Values estimated by a neural network for known or invented materials

Ge (Cmce), Ru at infinite dilution
functional: ML-r2SCAN+rVV10
heat of solution ΔH_sol from the pure element: 0.8 eV

Pt, In at infinite dilution
functional: ML-r²SCAN
heat of solution ΔH_sol from the pure element: -1.7 eV